Rough figures, taken from calculations and perturbed at random.

The approximate r2SCAN (VASP, relaxed) result for the segregation energy relative to the bulk of the B-doped a-Ti$_{0.50}$(Si,Ge)0.50/Si$_{0.5}$Ge$_{0.5}$ contact (wide sample 3, dopant on Si site 3 in plane 5, coordination: 1 Ge + 3 Si) is about -0.09 eV.
Q: What is the approximate r2SCAN (VASP, relaxed) segregation energy relative to the bulk for sample 2 of silicon contacted by amorphous Zr$_{0.50}$Si$_{0.50}$ with the Si atom at site 2 of plane 2 (adjacent to 1 Zr and 4 Si) replaced by P? A: about -0.42 eV.
The approximate r2SCAN (Ansatz, unrelaxed) value of the segregation energy relative to the bulk for a-Ti$_{0.33}$Si$_{0.67}$/Si interface model 3 with Se_Si in plane 2 (site 1, 4 Si in the first shell) is -0.9 eV.
Approximate r2SCAN (VASP, relaxed, force limit: 0.02, k points: 4, spin orbit: False) puts the segregation energy relative to the bulk for a-Ti$_{0.50}$Si$_{0.50}$/Si interface model 3 with Sn_Si in plane 3 (site 1, 4 Si in the first shell) at about 0.2 eV.
Here the segregation energy relative to the bulk for Se for Si in the film (site 8, with 7 Ti and 2 Si as neighbours) at a contact of amorphous Ti0.50Si0.50 on Si, sample 11 is given by approximate r2SCAN (VASP, relaxed) as -1.03 eV.
Result for the As-for-Ge substitution on the amorphous side of the Ti$_{0.33}$(Si,Ge)0.67/Si$_{0.5}$Ge$_{0.5}$ junction (sample 2, site 5, local environment: 5 Ti, 1 Ge, 1 Si), approximate HSE06 (VASP, unrelaxed, k points: 2) level, segregation energy relative to the bulk: -1.2 eV.
In the case of P for Si in plane 1 (site 1, with 4 Si as neighbours) at a contact of amorphous Pt0.50Si0.50 on Si, sample 1, the segregation energy relative to the bulk from approximate HSE06 (VASP, unrelaxed) is -0.9 eV.
[approximate r2SCAN (VASP, relaxed, force limit: 0.01, spin orbit: False)] The segregation energy relative to the bulk for In for Si in plane 4 (site 1, with 4 Si as neighbours) at a contact of amorphous Ti0.33Si0.67 on Si, sample 2 is 0.02 eV.
